| crystal | theory | remark | result |
|---|---|---|---|
| germanium-silicon-arsenic-tellurium-selenium glass (11 at.% Ge, 12 at.% Si, 32 at.% As, 19 at.% Te and 26 at.% Se) | ML-r2SCAN+D3 | a learned potential made the glass | estimated gap without tail states 1.38 eV |
| amorphous Si52Ta48 oxynitride with 14% N | ML-HSE | a learned potential made the glass | estimated gap with tail states 3.83 eV |
| amorphous Mg48Si34Ta18 oxide | ML-HSE | a learned potential made the glass | estimated gap with tail states 5.25 eV |
| amorphous Ge20As22Si11S47 | ML-HSE | a learned potential made the glass | estimated gap without tail states 2.36 eV |
| amorphous Ga10Ge12Sb4Te74 | ML-HSE | a learned potential made the glass | estimated gap without tail states 1.24 eV |
| Ta-doped GeO2 glass (4 cation % Ta) | ML-HSE | a learned potential made the glass | estimated gap with tail states 4.87 eV |
| Al22.2Mg22.2O55.6 glass | ML-r²SCAN | a learned potential made the glass | estimated gap with tail states 3.66 eV |
| silicon-antimony-selenium-sulfur glass (19 at.% Si, 4 at.% Sb, 33 at.% Se and 44 at.% S) | ML-HSE | a learned potential made the glass | estimated gap without tail states 2.75 eV |
| amorphous As31Ga12Te46Se11 | ML-HSE | a learned potential made the glass | estimated gap without tail states 1.46 eV |
| Si18Al16Y7O36N23 glass | ML-r²SCAN | a learned potential made the glass | estimated gap with tail states 3.39 eV |
| germanium-arsenic-tellurium glass (30 at.% Ge, 15 at.% As and 55 at.% Te) | ML-HSE | a learned potential made the glass | estimated gap without tail states 1.28 eV |
| amorphous Ge23Si20As5Se31S21 | ML-HSE | a learned potential made the glass | estimated gap without tail states 2.28 eV |
| silicon-antimony-tellurium glass (2 at.% Si, 6 at.% Sb and 92 at.% Te) | ML-HSE | a learned potential made the glass | estimated gap without tail states 1.10 eV |
| gallium-arsenic-antimony-selenium glass (7 at.% Ga, 15 at.% As, 11 at.% Sb and 67 at.% Se) | ML-HSE | a learned potential made the glass | estimated gap without tail states 1.86 eV |
| Ta-doped GeO2 glass (13 cation % Ta) | ML-HSE | a learned potential made the glass | estimated gap with tail states 4.90 eV |
| amorphous Mg37Al29Si21Ta13 oxide | ML-r²SCAN | a learned potential made the glass | estimated gap with tail states 4.14 eV |